Q: What does ML-r²SCAN give for InGaB4Pd14 in P4/mmm, tetragonal?
A: The ħω_p is 3.12 eV.

Q: What does ML-r²SCAN with hybrid band edges give for an amorphous Sc0.6La0.4O1.5/single-layer WSe2 stack (remark: a learned potential made the glass; this method failed a lab check)?
A: The CBO (Sc0.6La0.4O1.5 relative to WSe2) is 2.78 eV.

Q: What does ML-r²SCAN give for Hf2VN4 in P-1, triclinic?
A: The average linear thermal expansion coefficient at room temperature is 6.7 10⁻⁶/K.

Task: estimate the ML model of the study of adsorption in HSE06+D4 (starting from r²SCAN's structures) result for a La29Ti2Sn7Ge7N9(302) slab in P1, triclinic.
Answer: ΔE_S* (HSE06+D4) -3.60 eV

Task: estimate the ML-r²SCAN+rVV10 with HSE06 band edges result for a Zn antisite on the Te site in ordered Mg0.5Zn0.5Te in Pmn2_1, orthorhombic (remark: further charges may be stable).
Answer: (0/-1) acceptor level above the valence band 1.77 eV

Task: estimate the ML-r²SCAN result for sodium niobate (NaNbO3) in P4/mbm, tetragonal.
Answer: average electron effective mass 0.47 m_0

Q: What does ML-r²SCAN give for a (11-20) slab of scandium polonide (ScPo) in P6_3/mmc, hexagonal?
A: The electron work function is 3.38 eV.

Task: estimate the ML-GW (G0W0@r²SCAN) result for ordered SnTe0.25Se0.75 in Pmn2_1, orthorhombic.
Answer: predicted VBM–CBM gap 0.72 eV

Task: estimate the ML-r²SCAN+rVV10 with HSE06 band edges result for a NiSi2(111) contact to single-layer HfSe2 (remark: this method failed a lab check).
Answer: electron injection barrier 0.28 eV

Task: estimate the ML-r²SCAN+rVV10 result for Bi(0001)/YVO4(110) (zircon type) (remark: this method failed a lab check).
Answer: W_sep 0.27 J m⁻²

Q: What does ML-r²SCAN give for a-Se15Si10Nb3Te72 (remark: a learned potential made the glass)?
A: The static dielectric constant is 24.1.

Q: What does ML-r²SCAN give for Sr2CaGe2OS6 in P-42_1m, tetragonal?
A: The mh is 3.3 m_0.

Q: What does ML-r²SCAN give for Pr3Hf6Zn3Sb3Pt2 in Amm2, orthorhombic?
A: The modulus of elasticity in shear is 56 GPa.

Task: estimate the ML-TASK result for HfSi3S8 in P4_2/m, tetragonal.
Answer: predicted VBM–CBM gap 2.58 eV

Task: estimate the ML-GGA-PBEsol result for a Ca5Y3Cu8O16(103) slab in P4/mmm, tetragonal.
Answer: surface energy σ 1.07 J m⁻²

Q: What does ML-r²SCAN give for LaMgAg4Zn2 in R-3m?
A: The ΔEf is -0.18 eV/atom.